# Surrogate-model predictions for known or invented materials (not simulated directly)

Th<sub>2</sub>CeN<sub>6</sub>C<sub>3</sub> (No. 166)
functional: ML-r2SCAN meta-GGA
site magnetic moment (max.): 0.7 μB

Cd<sub>3</sub>Mn<sub>9</sub>O<sub>16</sub> (No. 4)
functional: ML-r2SCAN+U
site magnetic moment (max.): 3.7 μB

Ac<sub>6</sub>InGaTeOs<sub>3</sub>O<sub>24</sub> (No. 150)
functional: ML-r2SCAN+rVV10
site magnetic moment (max.): 1.0 μB

Mo<sub>2</sub>CrMg<sub>2</sub>O<sub>8</sub> (No. 14)
functional: ML-r2SCAN+U
site magnetic moment (max.): 2.4 μB